monoclinic dipotassium cyanamide (space group C2/m, monoclinic) | ML-r2SCAN meta-GGA | static dielectric constant ε_0 6.32
triclinic Co1 Mg2 Ni4 O14 Pd2 Zr1 (space group P-1, triclinic) | ML-r²SCAN+U, with HSE06's ε∞ | static dielectric constant ε_0 12.5
ThOSe (space group P4/nmm) | ML-r2SCAN meta-GGA | static dielectric constant ε_0 23.9
monoclinic Ce2 Cs3 Pu1 Se6 (space group Cm, monoclinic) | ML-r²SCAN and r²SCAN+rVV10 | static dielectric constant ε_0 11.9
BiNiO(SbO4) (space group P-1) | ML-r²SCAN+U and HSE06 | static dielectric constant ε_0 13.1
monoclinic Co1 Na4 S3 (space group Cc, monoclinic) | ML-r²SCAN+U, with HSE06's ε∞ | static dielectric constant ε_0 8.7
monoclinic Ag2 Cd1 S4 Sn1 (space group Pc, monoclinic) | ML-r²SCAN and r²SCAN+rVV10 | static dielectric constant ε_0 9.3
trigonal Ca1 Cd2 F14 Mo2 Tl2 (space group P-31c, trigonal) | ML-r²SCAN+U+rVV10 and HSE06 | static dielectric constant ε_0 9.8
AgCuCoF6 (space group C2/c) | ML-r²SCAN+U and HSE06 | static dielectric constant ε_0 6.18
orthorhombic Ca2 S4 Zr1 (space group Pbam, orthorhombic) | ML-r2SCAN meta-GGA | static dielectric constant ε_0 38.7
RbLiNi(PO4)F (space group P21/c) | ML-r²SCAN+U and HSE06 | static dielectric constant ε_0 6.7
trigonal Al1 P1 Se1 Zn1 (space group P3m1, trigonal) | ML-r²SCAN and r²SCAN+rVV10 | static dielectric constant ε_0 9.5
rhombohedral As1 Ni3 O15 Sc1 Se9 (space group R3c, rhombohedral) | ML-r²SCAN+U and HSE06 | static dielectric constant ε_0 8.1
rhombohedral Cu1 F6 Ge1 (space group R-3, rhombohedral) | ML-r²SCAN and HSE06 | static dielectric constant ε_0 5.32
orthorhombic O4 Sr1 Yb2 (space group Pnma, orthorhombic) | ML-r²SCANh | static dielectric constant ε_0 16.1
monoclinic Ag2 F8 Mg3 (space group C2/m, monoclinic) | ML-r2SCAN meta-GGA | static dielectric constant ε_0 5.69
SrErAl3SiO3Cl4 (space group P63mc) | ML-r²SCANh | static dielectric constant ε_0 8.0
triclinic C₂₄H₁₆Br₄Cu₂FeN₈ (space group P-1, triclinic) | ML-r²SCAN and r²SCAN+rVV10 | static dielectric constant ε_0 4.60
monoclinic Ca3 O12 Ti4 Zn1 (space group P2₁/c, monoclinic) | ML-r²SCANh | static dielectric constant ε_0 113
SrCuO2 (space group Cmcm) | ML-r²SCAN and HSE06 | static dielectric constant ε_0 11.2
trigonal F6 Ni2 Sr1 (space group P-31m, trigonal) | ML-r²SCAN+U and HSE06 | static dielectric constant ε_0 5.71
triclinic B2 Ca1 Se6 Sn1 (space group P1, triclinic) | ML-r2SCAN meta-GGA | static dielectric constant ε_0 12.7
monoclinic Ge3 Mg2 O8 (space group C2/m, monoclinic) | ML-r2SCAN meta-GGA | static dielectric constant ε_0 9.1
monoclinic Ga1 Li1 O8 S2 (space group C2/m, monoclinic) | ML-r²SCAN and HSE06 | static dielectric constant ε_0 8.0